Neural-network predictions for possibly hypothetical materials (not first-principles results)

crystal  space group  case  theory  result
ScZr4TiSi4(121) slab  P4/m  -  ML-RPBE  N adsorption energy (RPBE) -2.53 eV
SiBi2  P-1  (100) surface  ML-BEEF-vdW, on RPBE's structures  OH adsorption energy (BEEF-vdW) 0.08 eV